Machine-learning estimates, not calculations

ML-estimated r2SCAN+rVV10 gives cubic TiW(100) [bcc (100)] on a cubic Ni(100) substrate a work of separation of 4.72 J/m².

ML-estimated r2SCAN+rVV10 gives tetragonal MnIr(110) on a cubic PtAl(111) substrate a work of separation of 3.96 J/m².

ML-estimated r2SCAN+rVV10 predicts that Pm-3n V3Sn(110) on I-42d SiO2(110) (remark: this method failed a lab check: work of separation) has a work of separation of 2.79 J/m².

ML-estimated r2SCAN+rVV10 predicts that cubic V(110) on a rhombohedral Ge4As2Te7(0001) substrate (remark: this method failed a lab check: work of separation) has a work of separation of 2.26 J/m².

ML-estimated r2SCAN+rVV10 predicts that cubic Cu(100) on a cubic NiAl(110) substrate has a work of separation of 3.25 J/m².

ML-estimated r2SCAN+rVV10 gives cubic Pb(100) on a trigonal GeO2(10-11) substrate (remark: this method failed a lab check: work of separation) a work of separation of 1.14 J/m².

ML-estimated r2SCAN+rVV10 gives tetragonal TiAl3(112) on an orthorhombic K2S3(010) substrate (remark: this method failed a lab check: work of separation) a work of separation of 2.19 J/m².

ML-estimated r2SCAN+rVV10 gives cubic BaMoO3(100) on an orthorhombic CsPbBr3(010) substrate (remark: this method failed a lab check: work of separation) a work of separation of 1.18 J/m².